# Machine-learning estimates

At the ML-r2SCAN shifted to the HSE06 gap level, monoclinic InLaTeO₆ (C2, #5) shows a n (E ∥ c, λ = 589 nm) of 1.90.
At the ML-r2SCAN+rVV10 shifted to the HSE06 gap level, tetragonal Tl₂InAlP₄ (thallium indium aluminum phosphide) (I4̄, #82) shows a n (E ∥ c, λ = 589 nm) of 3.89.
According to ML-r2SCAN+U shifted to the HSE06 gap, Ni2F7 (Imma) has a n (E ∥ c, λ = 589 nm) of 1.83.
At the ML-r2SCAN shifted to the HSE06 gap level, CuB6C (Amm2) shows a n (E ∥ c, λ = 589 nm) of 3.15.
According to ML-r2SCAN+rVV10 shifted to the HSE06 gap, orthorhombic LaAuS₂ (lanthanum gold sulfide) (Pbcm, #57) has a n (E ∥ c, λ = 589 nm) of 3.19.
At the ML-r2SCAN+U shifted to the HSE06 gap level, tetragonal In₂MoO₅ (indium molybdenum oxide) (I4̄, #82) shows a n (E ∥ c, λ = 589 nm) of 2.36.
At the ML-r2SCAN+rVV10 shifted to the HSE06 gap level, trigonal Ca₂Cs₃I₂F₅ (P321, #150) shows a n (E ∥ c, λ = 589 nm) of 1.70.
According to ML-r2SCAN shifted to the HSE06 gap + spin-orbit coupling, tetragonal Na₂HI (P4/nmm, #129) has a n (E ∥ c, λ = 589 nm) of 1.85.
At the ML-r2SCAN shifted to the HSE06 gap + spin-orbit coupling level, hexagonal FrSrSb (francium strontium antimonide) (P6̄2m, #189) shows a n (E ∥ c, λ = 589 nm) of 3.41.
According to ML-r2SCAN+rVV10 shifted to the HSE06 gap, tetragonal CoAl₂Se₄ (cobalt aluminum selenide) (I4̄, #82) has a n (E ∥ c, λ = 589 nm) of 2.48.
According to ML-r2SCAN shifted to the HSE06 gap, Mg2Ge5N8 (P21/m) has a n (E ∥ c, λ = 589 nm) of 2.14.
According to ML-r2SCAN+U shifted to the HSE06 gap, Mg14VMnO16 (Pmmm) has a n (E ∥ c, λ = 589 nm) of 1.78.
At the ML-r2SCAN shifted to the HSE06 gap level, monoclinic RhPdCdNa₂F₁₂ (P2₁, #4) shows a n (E ∥ c, λ = 589 nm) of 1.78.
At the ML-r2SCAN shifted to the HSE06 gap level, monoclinic RbZnGe₂RhSe₇ (P2₁/m, #11) shows a n (E ∥ c, λ = 589 nm) of 3.01.
At the ML-r2SCAN+U shifted to the HSE06 gap level, monoclinic Al₂ZnNiF₁₀ (aluminum zinc nickel fluoride) (C2/c, #15) shows a n (E ∥ c, λ = 589 nm) of 1.43.
At the ML-r2SCAN shifted to the HSE06 gap level, orthorhombic rubidium bromate (RbBrO₃) (Pnma, #62) shows a n (E ∥ c, λ = 589 nm) of 1.68.